SrCa2Cd2As2Se2 (#166), point defect V_Sr / ML-HSE06 (remark: further charges may be stable) / (+/0) level relative to the valence band maximum: 0.0 eV
CuCr6O8(SO4)2(0 1 -1) (#2), from the bulk band edges / ML-HSE06 / ionization potential (IP): 7.0 eV
Sr/BeTe(110) Schottky junction / ML-r2SCAN / γ_int: -2.9 J m-2
Ti33InN43 (Pm-3m), In and Ti on each other's sites, charge: 0 / ML-r2SCAN / E_f (close antisite pair): 0.1 eV
Zr2CdC (#194), point defect V_C⁰, C-rich / ML-r2SCAN / formation enthalpy: 3.3 eV
K4CaF6 (#167) / ML-HSE06 / predicted band gap: 8.4 eV
Pb3ZrTi2O9 (#8), point defect N_O, growth conditions giving the lowest defect formation energy / ML-r2SCAN with HSE06 band edges (remark: further charges may be stable) / defect formation energy at mid-gap: 2.6 eV
ZrTe2/1L-InSe / ML-r2SCAN+rVV10 / unrelaxed work of adhesion: 0.3 J m-2
MgCrIrS4(0 3 1) (#74) / ML-r2SCAN / ionization potential (IP): 5.0 eV
Zn0.7W0.14Si0.1Sn0.06O1.44 glass / ML-r2SCAN+rVV10 (remark: a learned potential made the glass) / Young's modulus: 81 GPa
Mo(110) bonded to BeAl2O4(101) (olivine structure) / ML-r2SCAN+rVV10 with HSE06 band edges / electron Schottky barrier: 4.2 eV
TiAl(101) on Ta2O5(110) (B-type pentoxide structure) / ML-r2SCAN+rVV10 with HSE06 band edges / electron Schottky barrier: 0.8 eV